# Values estimated by a neural network for possibly hypothetical materials (not calculations)

With ML-r²SCAN, we obtain for triclinic erbium oxyselenide (space group P1, #1) an isotope-pure κ_ph at T = 300 K, averaged over directions (BTE, r2SCAN) of 9 W/(m·K).

Calculations on a (101)-oriented surface of monoclinic InBeAgSe3 (space group Cc, #9) with ML-r2SCAN+rVV10 yield a surface energy per unit area of 0.5 J/m².

Calculations on hexagonal Ir3Sr7 (space group P6_3mc, #186) with ML-r²SCAN yield an unscreened plasma frequency of 1.8 eV.

With ML-HSE06, we obtain for Al(IO3)3 (space group R-3) a high-frequency relative permittivity of 3.6.

With ML-r²SCAN, we obtain for SrNiSnAs2 (space group R-3m) an E_f of -0.6 eV/atom.

Calculations on monoclinic GaUTe2 (space group P2_1, #4) with ML-r2SCANh (remark: without LO-TO splitting) yield a maximum zone-center phonon frequency (no LO-TO splitting) of 171 cm^-1.

With ML-HSE06 with spin–orbit coupling, we obtain for In0.1875Ga0.8125As0.0625Sb0.9375/In0.125Al0.875As0.3125Sb0.6875 on In0.125Al0.875Sb(001) (remark: this method failed a lab check) a ΔE_v (In0.1875Ga0.8125As0.0625Sb0.9375 relative to In0.125Al0.875As0.3125Sb0.6875) of 0.4 eV.

With ML-HSE06 with spin–orbit coupling, we obtain for MgS0.375Se0.625/Zn0.6875Mg0.3125Se (substrate: GaAs(001)) (remark: this method failed a lab check) a ΔE_v (MgS0.375Se0.625 relative to Zn0.6875Mg0.3125Se) of -0.7 eV.

Calculations on cubic calcium nitride hydride (space group Fd-3m, #227) with ML-r²SCAN yield a high-frequency relative permittivity of 4.8.

Calculations on amorphous Si0.7Al0.16Zn0.14O1.78 with ML-r2SCAN+rVV10 (remark: a learned potential made the glass) yield a Young's modulus (Y) of 69 GPa.

Calculations on Li in Pt at 650 K with ML-r²SCAN yield a free energy of grain boundary segregation of 0.0 eV.

With ML-r2SCAN+rVV10, we obtain for MoS2 monolayer contacted by Ta2Se an unrelaxed W_sep of 0.4 J/m².